Surrogate-model predictions

With ML-r2SCAN+rVV10, we obtain for a Mo₅Ge₃(101)/Ta(110) junction a W_sep of 4.61 J m-2.
Calculations on a NbIr₃(111)/Co₂MnGa(111) junction with ML-r2SCAN+rVV10 yield a W_sep of 5.03 J m-2.
Calculations on a Mg(101̄0)/YPt₂(111) junction with ML-r2SCAN+rVV10 yield a W_sep of 3.01 J m-2.
With ML-r2SCAN+rVV10, we obtain for Fd-3m TiW(111) [bcc (111)] on Fd-3m HfMo2(100) a W_sep of 5.34 J m-2.
With ML-r2SCAN+rVV10, we obtain for Immm Sr2PdO3(001) on P4/n SrBr2(100) a W_sep of 0.59 J m-2.
With ML-r2SCAN+rVV10, we obtain for a ScSe(100)/Ta₂GaC(0001) junction a W_sep of 2.25 J m-2.
With ML-r2SCAN+rVV10, we obtain for an YCuS₂(100)/Cu₂MgSiSe₄(010) junction a W_sep of 0.71 J m-2.
Calculations on AgMg(110) on top of Ti-terminated 211 MAX-structured Ti₂AlN(0001) with ML-r2SCAN+rVV10 (remark: this method has passed no lab check, and failed one on pairs that react) yield a W_sep of 3.29 J m-2.